| compound | symmetry | system | theory | E_vac − E_F [eV] |
|---|---|---|---|---|
| NbC(101̄4) slab | P6₃/mmc | - | ML-r2SCAN meta-GGA | 3.64 |
| MnZnGa(112̄0) slab | P3̄ | - | ML-r2SCAN meta-GGA | 4.42 |
| Hf4HgCd2TlN2 | C2/m | (001) surface | ML-DFT-LDA | 4.58 |
| NiSi(011) slab | Pnma | - | ML-r2SCAN meta-GGA | 4.78 |